Approximate values from a learned model for known or invented materials

The (100) face of P$_{2}$O$_{5}$ (space group #15) (from the bulk band edges) was studied in ML-HSE, where its ionisation energy equals 10.76 eV.
Within ML-r²SCAN, the (10$\bar{1}$4) face of NaSi$_{3}$ (space group #166) (from the bulk band edges) is found to have an ionisation energy of 4.04 eV.
The (001) face of RuMo$_{5}$BiO$_{18}$ (space group #8) (from the bulk band edges) was studied in ML-HSE, where its ionisation energy equals 7.87 eV.
The (11$\bar{1}$) face of X2-Tm$_{2}$SiO$_{5}$ (from the bulk band edges) was studied in ML-r²SCAN (remark: 4f levels left out), where its ionisation energy equals 6.77 eV.
Within ML-HSE, the (12-2) surface of AlZnCoTeAs2 (space group P21) (from the bulk band edges) is found to have an ionisation energy of 5.36 eV.
Within ML-HSE, the (40-1) surface of WGeO5 (space group P21/m) (from the bulk band edges) is found to have an ionisation energy of 9.78 eV.
The (101) face of Al$_{2}$ZnSiP$_{4}$ (space group #121) (from the bulk band edges) was studied in ML-HSE, where its ionisation energy equals 5.87 eV.
Within ML-r²SCAN+rVV10, the (001) face of BeHg$_{3}$S$_{4}$ (space group #121) (from the bulk band edges) is found to have an ionisation energy of 5.63 eV.
The (001) face of Mo$_{2}$NaSbO$_{8}$ (space group #15) (from the bulk band edges) was studied in ML-HSE, where its ionisation energy equals 7.82 eV.
The (010) surface of Cs2Li3VO4 (space group Ibam) (from the bulk band edges) was studied in ML-HSE, where its ionisation energy equals 2.17 eV.
The (112) surface of HfNb2O7 (space group I4mm) (from the bulk band edges) was studied in ML-HSE, where its ionisation energy equals 8.06 eV.
Within ML-HSE, the (100) face of CuLaOS (space group #129) (from the bulk band edges) is found to have an ionisation energy of 4.28 eV.
The (100) face of dashkovaite (C$_{2}$H$_{6}$MgO$_{6}$) (from the bulk band edges) was studied in ML-r²SCAN, where its ionisation energy equals 7.08 eV.
The (001) surface of Ca2CeSnN4 (space group P2/m) (from the bulk band edges) was studied in ML-r²SCAN, where its ionisation energy equals 2.57 eV.
Within ML-r²SCAN+rVV10, the (10$\bar{1}$0) face of LaCl$_{3}$ (space group #176) (from the bulk band edges) is found to have an ionisation energy of 8.19 eV.
The (211) face of HfSn$_{6}$O$_{8}$ (space group #84) (from the bulk band edges) was studied in ML-HSE, where its ionisation energy equals 5.31 eV.
The (211) surface of Mg6Sn5P12 (space group I-43m) (from the bulk band edges) was studied in ML-HSE, where its ionisation energy equals 5.51 eV.
Within ML-r²SCAN+U+rVV10, the (100) face of CuBr$_{2}$ (space group #12) (from the bulk band edges) is found to have an ionisation energy of 6.57 eV.
Within ML-r²SCAN+rVV10, the (010) face of ordered Mg$_{0.5}$Cd$_{0.5}$Se (space group #8) (from the bulk band edges) is found to have an ionisation energy of 6.29 eV.
Within ML-HSE, the (110) face of Fe$_{2}$PN$_{3}$ (space group #36) (from the bulk band edges) is found to have an ionisation energy of 5.58 eV.
The (10$\bar{1}$4) face of Ag$_{2}$In$_{2}$Zr$_{2}$P$_{2}$Se$_{9}$ (space group #161) (from the bulk band edges) was studied in ML-r²SCAN+rVV10, where its ionisation energy equals 5.29 eV.
The (10$\bar{1}$7) face of CuLi$_{5}$F$_{8}$ (space group #166) (from the bulk band edges) was studied in ML-r²SCAN, where its ionisation energy equals 8.30 eV.
The (101) surface of MnGeO4 (space group Pnma) (from the bulk band edges) was studied in ML-r²SCAN+U, where its ionisation energy equals 7.99 eV.
The (010) face of KHC$_{2}$O$_{4}$ (space group #14) (from the bulk band edges) was studied in ML-HSE, where its ionisation energy equals 7.07 eV.